Read every value below as a machine-learned estimate of what the stated method would give, not as a calculation or measurement. Some random noise has been added.

Within ML-estimated HSE06, the pair binding strength (energy by which the neutral pair lies below its separate neutral constituents) for the nearest-neighbour pair of the vanadium interstitial and the H_Ge substitutional defect in germanium comes to about 2.6 eV.
We consider a single Co atom replacing Si immediately neighbouring a substitutional Al atom in Si (Fd-3m), for which the ML-estimated HSE06 neutral complex binding energy is 0.1 eV.
For substitutional Sb at the Yb3Ge5 (AlB2 type with ordered vacancies)/Ge(111) interface (remark: an idealized interface), the solute segregation energy (energy with the dopant at its preferred interface site less that with it in the semiconductor) at the ML-estimated r2SCAN level of theory is about -1.0 eV.
At the ML-estimated r2SCAN+rVV10 level, the impurity-modified work of separation for Nb(110) on Ta-ended Ta2B(001) (CuAl2 structure) with 9.0 B atoms per square nanometre between them (remark: this method has passed no lab check, and failed one on pairs that react) is about 5.4 J/m2.
For the W(110)/HfC(001) (rock salt structure) junction incorporating S at 14.0 atoms per nm² (remark: not checked against measurements), the work of separation (relaxed, with the impurity staying on whichever surface gives the lower energy) at the ML-estimated r2SCAN level of theory is 1.0 J/m2.
In ML-estimated r2SCAN+rVV10, the relaxed separation work (lower of the values for leaving the impurity on the film or on the substrate) associated with a film of Ag(111) on LaInO3(010) (orthorhombic perovskite structure) with a sheet density of 9.8e14 Si atoms per cm² at the interface (remark: this method failed a lab check: a work of adhesion's change between two substrates) is about 1.4 J/m2.
Based on ML-estimated r2SCAN+rVV10, the work of separation (relaxed, with the impurity staying on whichever surface gives the lower energy) for the Sn(100)-on-spinel-type ZnAl2O4(001) interface carrying N at a coverage of 1/4 ML (remark: this method failed a lab check: a work of adhesion's change between two substrates) is estimated at 0.9 J/m².
For reference, the ML-estimated HSE06 defect-defect binding energy for an interstitial N atom directly beside one S atom in place of a host Te atom in CdTe (remark: all defects neutral) is 0.7 eV.
Going by ML-estimated HSE06, the pair stabilization energy (energy saved by combining two neutral defects into a neutral complex) for the product of an extra Ti atom between lattice sites falling into a vacant O site in tetragonal SrTiO3 should be about 0.62 eV.
For a system consisting of the Ru-on-Ge substitution and H substituting for Ge in adjacent positions in the SiGe lattice, the ML-estimated HSE06 pair dissociation energy (energy needed to split the neutral pair into isolated neutral defects) is 0.61 eV.
The film-substrate work of separation (including relaxation, with the impurity remaining on the surface where it is more stable) for the Al(001)/C40-type TaSi2(0001) boundary decorated with 8.1e14 atoms/cm² of H (remark: not checked against measurements), according to ML-estimated r2SCAN, is about 1.3 J/m2.
In the ML-estimated r2SCAN+rVV10 description of the Ca(111)/B-ended CuAl2-type W2B(001) junction incorporating a sheet density of 5.7e14 S atoms per cm² (remark: this method has passed no lab check, and failed one on pairs that react), the relaxed work of separation is about 2.8 J/m².
